ML estimates for materials that may not exist:

ML-r2SCAN+rVV10 gives monoclinic Zn$_{2}$Si$_{2}$Sb$_{3}$P (20-1) [C2, #5] (from the bulk band edges) an electron affinity of 3.9 eV.
ML-r²SCAN predicts that monoclinic Ca$_{2}$Y$_{3}$Tl$_{15}$Sn$_{6}$S$_{22}$ (10-1) [C2/m, #12] (from the bulk band edges) has an electron affinity of 3.2 eV.
ML-r²SCAN predicts that orthorhombic SrH$_{2}$ (101) [Pnma, #62] (from the bulk band edges) has an electron affinity of 1.0 eV.
ML-HSE06 gives the (001) surface plane of S4 Sr1 Ti1 Tl2 [I$\bar{4}$2m, tetragonal] (from the bulk band edges) an electron affinity of 3.1 eV.